Learned estimates of DFT results for real and hypothetical materials (not first-principles results)

According to ML-DFT-r2SCAN, cubic MgInPd2 (310) in I-43m, No. 217 has an adsorption energy E_ads of N at the r2SCAN level of 0.99 eV.

At the ML-HSE06 + spin-orbit coupling level, the In0.125Ga0.875As–Zn0.875Cd0.125S0.5Se0.3125Te0.1875 heterointerface, coherently strained to (001)-oriented GaAs (remark: this method failed a lab check) shows a conduction band offset of Zn0.875Cd0.125S0.5Se0.3125Te0.1875 with respect to In0.125Ga0.875As of 0.25 eV.